Neural-network predictions for possibly hypothetical materials (not simulated directly)

When the BaTlO3(3 1 -1) surface (C2/m) is calculated with ML-RPBE, the H adsorption energy (RPBE) is -1.62 eV. We ran ML-RPBE on the (10-1) surface of Fe3Ge3Si2 (P-1) and found that its N adsorption energy (RPBE) is 0.04 eV.